Crystal	Space group	Method	Density [g/cm³]
Ti₇NiPt₂	P1̄	ML-r²SCAN	8.2
Zr₅Ge₂Sb	I4/mcm	ML-r²SCAN	7.3
NbRhIrPd	Pmmm	ML-r²SCAN	14
Cu₂ZnGeTeO₃	Cm	ML-r²SCAN+rVV10	6.1
Be₉In₁₄GeS₃₂	P1	ML-r²SCAN	3.9
C₅H₆N₆O₄	P1̄	ML-r²SCAN+rVV10	1.8
Ra₂Hf₁₅ZrTe₂₀	I4/mmm	ML-r²SCAN+rVV10	9
K2CeZrBrN3	P2/m	ML-r²SCAN	4.4
Ba₁₁MoIrRu₃O₂₁	Fm3̄m	ML-r²SCAN	6.8
Ca2Cu4Ga3Ge	P-4m2	ML-r²SCAN	5.9
YHf₄P₆	Cmcm	ML-r²SCAN	7.8
Ba₁₂CuRu₃O₂₈	P1	ML-r²SCAN	5.9
Co₃B₄	Immm	ML-r²SCAN	6.9
Hf₉As₆OS₂	P31m	ML-r²SCAN	11
Mn₂MoNi₃	Cmmm	ML-r²SCAN	8.5
NbRuB3	Cmcm	ML-r²SCAN	7.9
Ti₄Pd₂In₅	P2/m	ML-r²SCAN	7.8
ZnGa₂SnAs₄	I4̄2m	ML-HSE06+D3	5.6
Si₃H₁₄FGe₂GaN₂O₇	P1̄	ML-r²SCAN+rVV10	2.3
Sc₂Ni₉Ir	C2/m	ML-r²SCAN	9.1
LaMg₆Fe₃O₁₁	P2₁2₁2₁	ML-r²SCAN+U	4.7
Sr₂CaY₄Ga₉Au₈	Amm2	ML-r²SCAN	9.1
La2Mn4GaNi3	Pc	ML-r²SCAN	6.9
C14H18Br2I2N2	P-1	ML-r²SCAN+rVV10	2.3